A Be substitutional on B (Be<sub>B</sub>) in Ag<sub>2</sub>AlBSe<sub>4</sub> (space group #82) (under the most favorable growth conditions for the defect) was studied in ML-r2SCAN with HSE06 band edges (remark: further charges may be stable), where its defect formation energy at mid-gap equals -0.28 eV.

Within ML-r2SCAN+rVV10, Pnma GeSe(001) on Fm-3m BaO(100), fit 2 (remark: this method failed a lab check) is found to have an ideal work of separation of 0.62 J/m².

Within ML-r2SCAN+U, K<sub>8</sub>Mn<sub>4</sub>SbAs<sub>3</sub>O<sub>16</sub> (space group #14) (remark: without LO-TO splitting) is found to have a maximum zone-center phonon frequency (no LO-TO splitting) of 828 cm⁻¹.

Ba<sub>6</sub>Li<sub>6</sub>Nb<sub>3</sub>N<sub>11</sub> (space group #38) was studied in ML-r2SCAN meta-GGA, where its conduction-band effective mass equals 1.11 m₀.

Within ML-r2SCAN+rVV10, TiAg<sub>2</sub>Bi<sub>4</sub>I<sub>2</sub>Br<sub>2</sub> (space group #87) is found to have a K<sub>0</sub> of 20.4 GPa.

Within ML-HSE06+D3, WPt<sub>2</sub>As<sub>2</sub>S<sub>12</sub> (space group #149) is found to have a predicted bandgap of 1.69 eV.

Within ML-r2SCAN meta-GGA, Mg<sub>2</sub>BN<sub>2</sub>H (space group #61) is found to have a K<sub>0</sub> of 69 GPa.

Within ML-r2SCAN meta-GGA, V<sub>15</sub>Ni<sub>6</sub>Bi<sub>10</sub>Ru<sub>9</sub> (space group #14) is found to have a G-modulus of 41.0 GPa.

K<sub>3</sub>CuS<sub>3</sub> (space group #14) was studied in ML-r2SCAN+U, where its K<sub>0</sub> equals 21.9 GPa.

The (011) surface of LiTiBr3 (space group P-1) (from the bulk band edges) was studied in ML-r2SCAN+U+rVV10, where its ionization potential (IP) equals 5.21 eV.

Within ML-r2SCAN with HSE06 band edges, an interstitial H atom (H<sub>i</sub>) in FAlTeO (space group #24) (remark: further charges may be stable) is found to have an E(+/0) - E<sub>VBM</sub> of 0.78 eV.

Within ML-r2SCAN meta-GGA, largely disordered Ti<sub>3</sub>Ta in contact with amorphous ZrO<sub>2</sub> (remark: a learned potential made the glass) is found to have a rigid work of separation of 4.82 J/m².

A neutral oxygen monovacancy in monoclinic Ca2PtPbO6 (space group P21/c) (O-rich) was studied in ML-r2SCAN meta-GGA, where its formation enthalpy equals 2.32 eV.

The (010) surface of Gd<sub>2</sub>WO<sub>6</sub> (space group #31) (from the bulk band edges) was studied in ML-HSE06 hybrid DFT, where its ionization potential (IP) equals 7.97 eV.

Within ML-r2SCAN meta-GGA, Zr<sub>5</sub>Sn<sub>4</sub>Ge<sub>5</sub> (space group #140) is found to have a direction-averaged coefficient of linear thermal expansion (CLTE) at 300 K of 11.9 10⁻⁶/K.

Within ML-r2SCAN+rVV10 with HSE06 band edges, phosphorene monolayer contacted by CoSi<sub>2</sub>(111) (remark: this method failed a lab check) is found to have an n-type Schottky barrier of 0.56 eV.

monoclinic HfPbK2Te4 (space group P2/m, no. 10) was studied in ML-HSE06 hybrid DFT, where its predicted bandgap equals 0.97 eV.

Within ML-r2SCAN meta-GGA, melt-quenched amorphous Ti<sub>88</sub>Co<sub>4</sub>P<sub>8</sub> (at.%) (remark: a learned potential made the glass; the modulus is about 15% above a fully relaxed glass's) is found to have a Young modulus of 104 GPa.

The (100) surface of YAg<sub>3</sub>As<sub>2</sub>S<sub>8</sub> (space group #15) (from the bulk band edges) was studied in ML-r2SCAN meta-GGA, where its ionization potential (IP) equals 6.03 eV.

Within ML-r2SCAN meta-GGA, glassy Ga<sub>23</sub>Si<sub>52</sub>Te<sub>25</sub> (at.%) (remark: a learned potential made the glass) is found to have a low-frequency dielectric constant of 16.3.

Within ML-r2SCAN+rVV10, monoclinic SrNb<sub>2</sub>O<sub>6</sub>(101) on top of cubic Cu(111), coincidence cell 3 (remark: this method failed a lab check) is found to have an ideal work of separation of 0.99 J/m².

W on InGaP2(001) was studied in ML-r2SCAN meta-GGA, where its interfacial energy per unit area (γ<sub>int</sub>) equals 1.40 J/m².

The O vacancy (V<sub>O</sub>) in SrCa(GeO<sub>3</sub>)<sub>2</sub> (space group #26) was studied in ML-HSE06 hybrid DFT (remark: further charges may be stable), where its E(+/0) - E<sub>VBM</sub> equals 3.01 eV.

PrMg<sub>8</sub>Zn<sub>4</sub> (space group #139) was studied in ML-r2SCAN meta-GGA, where its ΔE<sub>f</sub> equals -0.16 eV atom⁻¹.